# Estimates from a network trained on simulations for materials that may not exist (not first-principles results)

Crystal	Space group	Method	Electron effective mass [mₑ]
TlPbSbCl6	I-4	ML-r2SCAN+rVV10	1.19
yttrium pentaborate	P21/c	ML-r2SCAN meta-GGA	4.2
Ag8 La1 O48 Se16 Y7	P31	ML-r2SCAN meta-GGA	1.90
K4 Se4 V1	P42/nmc	ML-r2SCAN+rVV10	6.1
Ag1 F5 V1	Imma	ML-r2SCAN meta-GGA	9.6
C20H19ClN2O	P1	ML-r2SCAN+rVV10	7.1
K2FeCr2O8·2H2O	P-1	ML-r2SCAN+U	6.0
C15H9NO3	P-1	ML-r2SCAN+rVV10	6.4
Fe2 Nb1 O8 Ta1	P63mc	ML-r2SCAN meta-GGA	8.5
As5 B2 Ga3 S5 Se15	P-1	ML-r2SCAN+rVV10	1.38
BaYAuTeSe2	Cmcm	ML-r2SCAN+rVV10	0.84
Al2 Se2 Sr1 Te2	Cccm	ML-r2SCAN+rVV10	0.44